Surrogate-model predictions

3C-SiC (F-43m), B on C's site next to interstitial Cu / surrogate HSE06 / binding energy for B_C(0) + Cu_i(+1) → B_C–Cu_i(+1) 0.87 eV
α-Al2O3, Ga_O-Sn_Al complex / ML-estimated HSE06 (remark: shallow levels aren't counted) / transition level for -2/-3 relative to the VBM 7.06 eV
monoclinic HfO2, 1NN complex of an extra H atom between lattice sites with C occupying one Hf site / surrogate HSE06 / equilibrium binding energy at mid-gap 1.38 eV
β-Ga2O3, Ge substituting for Ga next to Re in place of one Ga atom / surrogate HSE06 / E_B (neutral) 0 eV
diamond cubic Si (Fd-3m), Au on Si's site next to Sn on Si's site / ML-estimated HSE06 (remark: shallow levels aren't counted) / energy of the +1/0 transition above the valence band top 0.26 eV
zinc-blende AlAs, P on Al's site next to Te on As's site / ML-estimated HSE06 (remark: shallow levels aren't counted) / location of ε(+3/+1) above the valence band edge 0.35 eV
rock-salt MgO, complex of Re in place of one Mg atom and a Fe atom at an interstitial site / estimated HSE06 (remark: shallow levels aren't counted) / energy of the +5/+4 transition below the conduction band bottom 5.19 eV
zinc-blende ZnS, Hf(i), q = +4 / ML-estimated r2SCAN / migration enthalpy 1.77 eV
anatase TiO2, I on the O sublattice immediately neighbouring an extra F atom between lattice sites / surrogate HSE06 (remark: shallow levels aren't counted) / thermodynamic charge transition level (+4/+2) from the valence band 0.92 eV
wurtzite AlN, complex of substitutional manganese on the aluminum sublattice and substitutional phosphorus on the aluminum sublattice / estimated HSE06 / binding energy at E_F = the valence band's top -1.49 eV
diamond-cubic Ge (Fd-3m), Mg on the Ge sublattice paired with the H interstitial at nearest-neighbour distance / ML-estimated HSE06 / pair binding energy for a Fermi level at the conduction band's bottom 0.5 eV
cuprite Cu2O, Ba substituting for Cu directly beside Zn at a site normally held by Cu / ML-estimated HSE06 / association energy for Ba_Cu(+1) + Zn_Cu(0) → Ba_Cu–Zn_Cu(+1) 0.18 eV
wurtzite GaN (P63mc), Re on Ga's site next to interstitial Cl / ML-predicted HSE06 (remark: shallow levels aren't counted) / ε(+1/0) referenced to the valence band edge 2.43 eV
fluorite CaF2, W-on-Ca substitution adjacent to one Cl atom in an interstitial position / estimated HSE06 / association energy for W_Ca(+2) + Cl_i(-1) → W_Ca–Cl_i(+1) 2.04 eV
rutile SnO2, interstitial W atom in charge state +2 / ML-estimated HSE06 / kinetic barrier to long-range diffusion 1.44 eV
h-BN, 1NN complex of substitutional F on the N site with the V_B defect / ML-predicted HSE06 / binding energy (positive if they attract) (F_N(+1) + v_B(-1) → F_N–v_B(0)) 5.05 eV
α-quartz SiO2, first-neighbour pair formed by an interstitial K atom and substitutional Sb on the Si site / surrogate HSE06 (remark: shallow levels aren't counted) / thermodynamic 0/-2 level above the valence band 7.03 eV
zinc-blende BAs, complex of F at an As site and a Li interstitial / ML-HSE06 / binding energy associated with F_As(+1) + Li_i(+1) → F_As–Li_i(+2) 0.08 eV
ceria (CeO2), W on the Ce site beside Li on the Ce site / surrogate HSE06 / defect-pair binding energy for Li_Ce(0) + W_Ce(+2) → Li_Ce–W_Ce(+2) 0.61 eV
zinc-blende SiGe (F-43m), nitrogen replacing a silicon atom paired with a nitrogen atom occupying a silicon site, an ordered alloy / ML-estimated HSE06 / binding energy (attraction positive) for N_Si(0) + N_Si(0) → N_Si–N_Si(0) 0.85 eV
2H-MoS2 (P63/mmc), Ta in place of one Mo atom paired with a Mn interstitial / estimated HSE06 / binding energy (positive if they attract) (Fermi level at mid-gap) 1.02 eV
bixbyite In2O3, 1NN complex of W occupying one In site with interstitial Co / ML-estimated HSE06 / binding energy (Fermi level at mid-gap) -1.92 eV
InGaZnO4 (P2/m), complex of a Ca_Ga substitution and an extra, interstitial Na atom, an ordered alloy / surrogate HSE06 / binding energy (positive if they attract) (Fermi level at the valence band's top) 0.04 eV
tetragonal SrTiO3, Al_Ti-Ta_Sr pair / surrogate HSE06 (remark: shallow levels aren't counted) / CBM-referenced depth of ε(+2/+1) 0.52 eV
HfSiO4, +2 state of diffusing Nb interstitials, zircon-type / ML-predicted HSE06 / migration barrier 0.55 eV
diamond, mobile interstitial Nb, q = +1 / ML-predicted r2SCAN / long-range migration barrier 2.55 eV
orthorhombic Si2N2O, Sn occupying one Si site adjacent to one Al atom in place of a host Si atom / surrogate HSE06 / binding energy associated with Al_Si(0) + Sn_Si(0) → Al_Si–Sn_Si(0) 0.16 eV
rutile GeO2, vacant O site adjacent to the Li_Ge substitutional defect / ML-estimated HSE06 / neutral-state association energy 5.73 eV
ZrO2 (P21/c), interstitial Re atoms, q = +2, monoclinic / ML-HSE06 / energy barrier for diffusion (excluding formation) 3.17 eV
zinc-blende GaAs (F-43m), first-neighbour pair formed by the Ni_i defect and the P-on-As substitution / ML-HSE06 / energy lowering upon pairing, P_As(0) + Ni_i(0) → P_As–Ni_i(0) 0.15 eV
ZnSe (F-43m), Sb migration by the interstitial mechanism, zinc-blende, charge +1 / ML-HSE06 / long-range migration barrier 0.7 eV
bixbyite Y2O3, Sn occupying one Y site and Sb occupying one Y site on neighbouring sites / ML-estimated HSE06 / neutral binding energy 0.5 eV